Estimates, from a fitted model

# ML-estimated Debye temperature [kelvin]; ML-estimated bulk modulus B [gigapascals]
OCuNiPd is 280 153
Ir2CsSi2 (I4/mmm, tetragonal) is 221 51
Mg4SrGe3 (P4/mmm, tetragonal) is 382 52
MgY2Ca is 253 34.1
CdCoCe4 is 157 41.0
HfMo2S8 is 229 26.8
Cd0.5B0.5 is 355 107
Bi2Y3O10 is 386 139
Rh3YGe2 is 405 168
MgP (P63/mmc, hexagonal) is 461 60
CuNiAsPd is 238 139
Ir3Nb2Sr4O15 is 357 142
Zr0.873Hf0.097Se2 is 216 36.2
fluorine is 157 4.01
Co4CeAs12 is 405 119
Nb0.86Zr0.14 is 253 154
TiW1.6Mo0.4O8 is 344 76
Se0.7S0.3 is 154 13.2
KCs2As7 is 142 13.3
Tl2I is 93.6 20.6
ZnSrSbF is 230 52
VFeS3 is 326 59
LaAg0.88Au0.12Sb2 is 251 71
Ta3C4SeO8 is 298 61
Cu2CaSb2 is 234 66
SnZnCa3O6 is 480 128
PRuO is 625 218
YTbSb is 251 68
CuZr3TbSi6B is 508 136
V1.95Nb0.05Si0.91C is 662 206
MoPd is 404 237
Sn2Pd4Ca is 202 110